Estimates from a network trained on simulations for materials that may not exist (not first-principles results)

According to ML-r2SCAN+rVV10 shifted to the HSE06 gap, C6H14N4O6 (P21/c, monoclinic) has a refractive index at 589 nm of 1.65.
According to ML-r2SCAN+rVV10 shifted to the HSE06 gap, Cl9Cs2Sb2Tl (P-3m1, trigonal) has a refractive index at 589 nm of 2.19.
According to ML-r2SCAN+U shifted to the HSE06 gap, O6SrTiY2 (P2/c, monoclinic) has a refractive index at 589 nm of 2.04.
At the ML-r2SCAN+rVV10 shifted to the HSE06 gap level, SrGeS2 (Pc) shows a refractive index at 589 nm of 3.11.
At the ML-r2SCAN shifted to the HSE06 gap level, As4O19Sr3U2 (C2, monoclinic) shows a refractive index at 589 nm of 1.80.
At the ML-r2SCAN+rVV10 shifted to the HSE06 gap level, C13H10BrN3O3 (P-1, triclinic) shows a refractive index at 589 nm of 1.93.
At the ML-r2SCAN+rVV10 shifted to the HSE06 gap level, Cl8H2TlV (C2/m, monoclinic) shows a refractive index at 589 nm of 2.26.
According to ML-r2SCAN shifted to the HSE06 gap with spin–orbit coupling, BaClF13Ra4Sr2 (R32, rhombohedral) has a refractive index at 589 nm of 1.56.
At the ML-r2SCAN+rVV10 shifted to the HSE06 gap level, PdClBr (P21/c) shows a refractive index at 589 nm of 3.05.
At the ML-r2SCAN shifted to the HSE06 gap level, lithium europium tetraphosphate (LiEuP4O12) (P21/c, monoclinic) shows a refractive index at 589 nm of 1.59.
According to ML-r2SCAN shifted to the HSE06 gap, disilver chromate (Ag2CrO4) (Fddd, orthorhombic) has a refractive index at 589 nm of 3.04.
According to ML-r2SCAN+rVV10 shifted to the HSE06 gap, Au2Br12GeLi2 (P1, triclinic) has a refractive index at 589 nm of 2.53.
At the ML-r2SCAN shifted to the HSE06 gap level, Pb5O4(CrO4) (P21/c) shows a refractive index at 589 nm of 2.44.
At the ML-r2SCAN+rVV10 shifted to the HSE06 gap level, Ag2HgSiTe4 (I-42m, tetragonal) shows a refractive index at 589 nm of 3.48.
According to ML-r2SCAN shifted to the HSE06 gap, GeO4Y2 (P21/c, monoclinic) has a refractive index at 589 nm of 2.15.
According to ML-r2SCAN+rVV10 shifted to the HSE06 gap, K2RuBr6 (C2/m) has a refractive index at 589 nm of 2.38.
According to ML-r2SCAN shifted to the HSE06 gap, orthorhombic aluminium molybdate has a refractive index at 589 nm of 1.90.
According to ML-r2SCAN+rVV10 shifted to the HSE06 gap, Ge11H7ClO3 (P-1) has a refractive index at 589 nm of 2.93.
According to ML-r2SCAN shifted to the HSE06 gap, Cu2CdGeTeS3 (Cm) has a refractive index at 589 nm of 3.24.
At the ML-r2SCAN+U level, Ge2O4Si (Fd-3m, cubic) shows a refractive index at 589 nm of 2.24.
According to ML-r2SCAN shifted to the HSE06 gap, B2Ca2CuO6 (P21/c, monoclinic) has a refractive index at 589 nm of 1.75.
At the ML-r2SCAN+rVV10 shifted to the HSE06 gap level, GeSSiSn (P3m1, trigonal) shows a refractive index at 589 nm of 4.21.
According to ML-r2SCAN shifted to the HSE06 gap with spin–orbit coupling, HNa3Te (Pm-3m, cubic) has a refractive index at 589 nm of 2.23.
According to ML-r2SCAN+U, O6SbSr2V (I4/m, tetragonal) has a refractive index at 589 nm of 2.23.
At the ML-r2SCAN+rVV10 shifted to the HSE06 gap level, AsK2Te2 (Pnma, orthorhombic) shows a refractive index at 589 nm of 3.08.
At the ML-r2SCAN+rVV10 shifted to the HSE06 gap level, Ga3RbS5 (P21/c, monoclinic) shows a refractive index at 589 nm of 2.23.
At the ML-r2SCAN shifted to the HSE06 gap level, F12K2Mg3Zn2 (P213, cubic) shows a refractive index at 589 nm of 1.41.
According to ML-r2SCAN+rVV10 shifted to the HSE06 gap, KAsS3 (Immm) has a refractive index at 589 nm of 2.44.
At the ML-r2SCAN shifted to the HSE06 gap with spin–orbit coupling level, zirconium nitride fluoride (ZrNF) (P4/nmm, tetragonal) shows a refractive index at 589 nm of 2.55.
At the ML-r2SCAN shifted to the HSE06 gap level, Ca4NbVO9 (P21/c) shows a refractive index at 589 nm of 2.27.
At the ML-r2SCAN+rVV10 shifted to the HSE06 gap level, BeCs3H9Rb4 (Cm, monoclinic) shows a refractive index at 589 nm of 1.71.
At the ML-r2SCAN shifted to the HSE06 gap level, O4SeSr2 (P21/c, monoclinic) shows a refractive index at 589 nm of 1.82.